Rough figures, taken from calculations and perturbed at random

Task: estimate the approximate HSE06 result for carbon at an oxygen site next to tungsten substituting for hafnium in monoclinic HfO2 (P21/c) (remark: C_O–W_Hf can rearrange into a lower defect).
Answer: defect-pair binding energy for C_O(+1) + W_Hf(+1) → C_O–W_Hf(+2) 1.66 eV

Task: estimate the approximate HSE06 result for Te substituting for Si directly beside the Ga_Si substitutional defect in diamond cubic Si (Fd-3m).
Answer: binding energy when E_F lies at the valence band's top 0.95 eV

Task: estimate the approximate HSE06 result for Hf on the Zr sublattice in the first coordination shell of C substituting for O in monoclinic ZrO2.
Answer: equilibrium binding energy at mid-gap -0.19 eV

Q: What does approximate HSE06 give for S substituting for N and an interstitial F atom on neighbouring sites in wurtzite GaN (P63mc) (remark: the host may rearrange around S_N–F_i(+2); F_i can rearrange into a lower defect)?
A: The binding energy associated with S_N(+1) + F_i(+1) → S_N–F_i(+2) is -0.29 eV.

Task: estimate the approximate HSE06 result for a single Y atom replacing Al in the first coordination shell of substitutional Ga on the Al site in wurtzite AlN.
Answer: binding energy evaluated at the valence band's top -0.16 eV

Q: What does approximate HSE06 give for La on Zr's site next to Si on Hf's site in Hf0.5Zr0.5O2 in hafnia's polar orthorhombic form, with Hf and Zr in alternate (001) planes (remark: the host may rearrange around La_Zr–Si_Hf(+2); the host may rearrange around La_Zr(+1))?
A: The binding energy of the +2 complex is 1.02 eV.

Task: estimate the approximate HSE06 result for a single Ca atom replacing Al immediately neighbouring one Si atom in place of a host Al atom in α-Al2O3.
Answer: charge-conserving binding energy for Ca_Al(0) + Si_Al(+1) → Ca_Al–Si_Al(+1) 0.4 eV